Crystal & Space group & System & Theory & Work function [eV] \\
\hline
Ag3Sn2Te4 & C2/c & (010) surface & ML-r2SCAN+rVV10 & 4.9 \\
ScMgCo4 & F-43m & (100) surface & ML-r2SCAN meta-GGA & 3.9 \\
(110) tetragonal Sn$_{2}$P$_{8}$Au$_{3}$ surface & I-4m2 & - & ML-r2SCAN meta-GGA & 5.0 \\
(0001) rhombohedral Ti$_{6}$BiN surface & R-3m & - & ML-DFT-LDA & 4.5 \\